Re (10-10)–1L-PtSe₂ interface by ML-r2SCAN+rVV10 with HSE06 band edges (remark: this method failed a lab check) => Ec − EF at the interface 1.52 eV